A fitted model's guesses for real and hypothetical materials (not first-principles results)

## Co₂Zn₃Ga₃ (space group C2/m, no. 12)
ML-DFT (r2SCAN) results
rigidity modulus: 52 GPa

## Cu₃TiSr₃O₁₀ (space group R3, no. 146), neutral O vacancy (V_{O}), O-rich chemical potentials
ML-r²SCAN+U results
formation energy: -0.1 eV